A fitted model's guesses for materials that may not exist

[ML-r2SCAN] monoclinic FrMgVO4 [C2/m], (10-1) face, from the bulk band edges: ionization potential = 6.63 eV
[ML-r2SCAN] rhombohedral Li3Y3ZrSe8 [R-3m], (0001) face, from the bulk band edges: ionization potential = 4.74 eV
[ML-HSE06] orthorhombic SrY2Se4 [Cmcm], (100) face, from the bulk band edges: ionization potential = 5.77 eV
[ML-r2SCAN+rVV10] tetragonal K2MgTe4 [I-42d], (101) face, from the bulk band edges: ionization potential = 4.38 eV
[ML-HSE06] SnCO3 [R-3c], (02-21) surface, from the bulk band edges: ionization potential = 6.28 eV
[ML-r2SCAN] triclinic HfZr3O8 [P-1], (10-1) face, from the bulk band edges: ionization potential = 6.08 eV
[ML-r2SCAN] Ba3NiON2 [P4/mmm], (001) surface, from the bulk band edges: ionization potential = 1.97 eV
[ML-r2SCAN+rVV10] monoclinic Sr2TbInSe5 [C2/c], (11-1) face, from the bulk band edges (remark: 4f levels left out): ionization potential = 5.50 eV
[ML-HSE06] tetragonal Y2RhO6 [P42/mnm], (001) face, from the bulk band edges: ionization potential = 5.86 eV
[ML-r2SCAN] monoclinic Mg2CON2 [C2/c], (100) face, from the bulk band edges: ionization potential = 5.28 eV
[ML-r2SCAN] monoclinic bismuth antimonate [C2/c], (11-1) face, from the bulk band edges: ionization potential = 6.56 eV
[ML-r2SCAN] monoclinic C5H8O3S2 [P21/c], (100) face, from the bulk band edges: ionization potential = 5.24 eV
[ML-r2SCAN+U] BaCaCo4O7 [Pna21], (010) surface, from the bulk band edges: ionization potential = 4.96 eV
[ML-r2SCAN+rVV10] rhombohedral cesium hexafluoroarsenate [R-3], (14-50) face, from the bulk band edges: ionization potential = 9.82 eV
[ML-HSE06] tetragonal Cd16Te7Se2S7 [I4/m], (100) face, from the bulk band edges: ionization potential = 5.75 eV
[ML-r2SCAN] orthorhombic Ca3C3I2 [Cmcm], (100) face, from the bulk band edges: ionization potential = 4.39 eV
[ML-r2SCAN] rhombohedral barium hexafluorostannate [R-3m], (11-20) face, from the bulk band edges: ionization potential = 9.77 eV
[ML-HSE06] orthorhombic LaSc3Tl2Te4Se2O3 [Pca21], (010) face, from the bulk band edges: ionization potential = 5.11 eV
[ML-r2SCAN+rVV10] orthorhombic BiSbS4 [Ibca], (011) face, from the bulk band edges: ionization potential = 5.85 eV
[ML-r2SCAN+rVV10] Ba3As4 [Fdd2], (010) surface, from the bulk band edges: ionization potential = 3.24 eV
[ML-r2SCAN] rhombohedral Sc3IrO6 [R-3], (14-50) face, from the bulk band edges: ionization potential = 4.67 eV
[ML-HSE06] orthorhombic K2NiCl4 [Pnma], (100) face, from the bulk band edges: ionization potential = 7.00 eV
[ML-HSE06] Na2Li3Ho5S10 [Pnma], (100) surface, from the bulk band edges (remark: 4f levels left out): ionization potential = 5.86 eV
[ML-r2SCAN] K3Na3N2O8 [Pbcn], (010) surface, from the bulk band edges: ionization potential = 4.08 eV
[ML-HSE06] tetragonal MgCdS2 [I-42d], (110) face, from the bulk band edges: ionization potential = 7.00 eV
[ML-HSE06] rhombohedral Cs6SeI4 [R-3c], (11-20) face, from the bulk band edges: ionization potential = 3.92 eV
[ML-HSE06] trigonal TlAgTiF6 [P3], (10-12) face, from the bulk band edges: ionization potential = 8.07 eV
[ML-r2SCAN] monoclinic Sr2BaWO6 [P21/c], (10-1) face, from the bulk band edges: ionization potential = 5.37 eV
[ML-r2SCAN] orthorhombic CdGeAsP [I212121], (012) face, from the bulk band edges: ionization potential = 5.05 eV
[ML-r2SCAN] orthorhombic Mg8ZnN6 [Fmmm], (011) face, from the bulk band edges: ionization potential = 3.89 eV
[ML-r2SCAN] orthorhombic SiGeAs [Pnma], (010) face, from the bulk band edges: ionization potential = 4.94 eV
[ML-HSE06] HfTi2O6 [Cm], (010) surface, from the bulk band edges: ionization potential = 8.05 eV